To the reader: each result here is what a machine-learned model estimates the named functional would give, not a calculation or measurement. Some random noise has been added.

Turning to interstitial N next to interstitial Zn in diamond-cubic Ge (Fd-3m), the ML-estimated hybrid DFT (HSE06) association energy (neutral defects, energy cost of separating the pair) amounts to 2.32 eV.
As for Br on Ge's site next to interstitial N in zinc-blende SiGe (F-43m, an ordered alloy), the binding energy of the complex (energy cost of separating the pair) for neutral pair from neutral constituents with ML-estimated hybrid DFT (HSE06) comes out at 3.3 eV.
In the case of Te on Si's site next to interstitial Nb in diamond cubic Si (Fd-3m), the E_b (isolated defects minus complex) for neutral defects from ML-estimated hybrid DFT (HSE06) is 0.67 eV.
With ML-estimated hybrid DFT (HSE06), the E_bind (neutral pair from neutral constituents, positive means attraction) for Sn on Si's site next to Zr on Si's site in diamond cubic Si (Fd-3m) is about 0.98 eV.
Our ML-estimated hybrid DFT (HSE06) estimate of the pairing energy (isolated defects minus complex) for neutral defects for In on Ge's site next to interstitial W in zinc-blende SiGe (F-43m, an ordered alloy) is about 1.4 eV.
Turning to Ca on Si's site next to interstitial Cr in diamond cubic Si (Fd-3m), the ML-estimated hybrid DFT (HSE06) pair binding energy (energy released on pairing) for neutral pair from neutral constituents amounts to about 2.18 eV.
Within ML-estimated hybrid DFT (HSE06), the capture energy (drop in energy on adding one neutral interstitial to the neutral cluster) for a single tantalum interstitial attached to the dopant-decorated vacancy BV in silicon-I comes to about 4.1 eV.
The ML-estimated hybrid DFT (HSE06) value of the pair binding energy for neutral defects (positive if bound) for a boron–zirconium defect pair (B_Ge–Zr_i) in Ge is 1.2 eV.
For the gallium-lanthanum pair (Ga_{Si}–La_{Si}) in zinc-blende SiGe (compositionally ordered alloy), we find the ML-estimated hybrid DFT (HSE06) binding energy of the complex (neutral defects, positive if bound) to be about 0.3 eV.
We report the ML-estimated hybrid DFT (HSE06) overall binding energy for a vacancy decorated with one Al and three Te on adjacent substitutional sites in diamond cubic elemental silicon (remark: all defects neutral) as 9.58 eV.
ML-estimated hybrid DFT (HSE06) binding energy of the complex (energy released on pairing) for neutral pair from neutral constituents for an interstitial Nb atom neighboring an interstitial F atom in zinc-blende Si₀.₅Ge₀.₅ (F4̄3m, No. 216, chemically ordered alloy): 1.3 eV.
Going by ML-estimated hybrid DFT (HSE06), the neutral-interstitial binding energy for an interstitial boron atom bound to a vacancy whose nearest neighbours include three Ge in Si (silicon) should be 7.2 eV.
